{"compound": "Dy2Ge6O2Se7", "space_group": "P-3m1", "system": "(01-12) surface, from the bulk band edges", "method": "ML-r2SCAN", "remark": "4f levels left out", "IP [eV]": 4.59}
{"compound": "Pmc21 AlGaN2(100) [wurtzite (11-20)] on Fm-3m LiF(100)", "method": "ML-r2SCAN+rVV10", "remark": "this method failed a lab check", "work of separation [J/m^2]": 1.17}
{"compound": "GaAlSc2O6", "space_group": "P31m", "method": "ML-r2SCAN", "G-modulus [GPa]": 92}
{"compound": "indium in aluminum at 750 K", "method": "ML-r2SCAN", "Gibbs free energy of grain boundary segregation [eV]": -0.50}
{"compound": "FeBa2SbO6", "space_group": "Fm-3m", "method": "ML-HSE06", "ion-clamped dielectric constant": 4.65}
{"compound": "(SiO2)0.722(BaO)0.247(La2O3)0.031 glass", "method": "an ML model of a learned potential", "mass density (ρ) [g/cm3]": 3.32}
{"compound": "monoclinic Cu2SnS3(010) covered by hexagonal AuSn(10-11)", "method": "ML-r2SCAN+rVV10 with HSE06 band edges", "remark": "this method failed a lab check", "ΦBn [eV]": 0.02}
{"compound": "PTeF3", "space_group": "Pnma", "system": "(010) surface plane", "method": "ML-r2SCAN+rVV10", "IP [eV]": 6.55}
{"compound": "YBi3O6", "space_group": "Cmc21", "system": "(111) surface plane", "method": "ML-r2SCAN", "IP [eV]": 5.18}
{"compound": "NiPb4S4", "space_group": "R3m", "method": "ML-HSE06", "predicted band-gap energy [eV]": 0.53}
{"compound": "Ti3Cd/amorphous HfSiO4 interface, interfacial oxygen 4.5 nm⁻²", "method": "ML-r2SCAN", "remark": "a learned potential made the glass", "ideal work of separation with unrelaxed surfaces [J/m^2]": 2.04}
{"compound": "PdMg11Ba", "space_group": "C2/m", "method": "ML-r2SCAN", "ωp [eV]": 4.17}